{"formula": "amorphous Y47Si39Zr14 oxynitride with 25% N", "xc": "ML-r2SCAN with HSE06's shift", "remark": "a learned potential made the glass; this method failed a lab check", "predicted Tauc gap [eV]": 4.17}
{"formula": "amorphous 38.9Al2O3-61.1GeO2 (mol%)", "xc": "ML-r2SCAN with HSE06's shift", "remark": "a learned potential made the glass; this method failed a lab check", "predicted Tauc gap [eV]": 4.56}
{"formula": "a-Zr0.5Hf0.36Al0.14O1.219N0.474", "xc": "ML-r2SCAN with HSE06's shift", "remark": "a learned potential made the glass; this method failed a lab check", "predicted Tauc gap [eV]": 3.58}
{"formula": "amorphous 78.7HfO2-12.4Ta2O5-9SiO2 (mol%)", "xc": "ML-r2SCAN with HSE06's shift", "remark": "a learned potential made the glass; this method failed a lab check", "predicted Tauc gap [eV]": 5.04}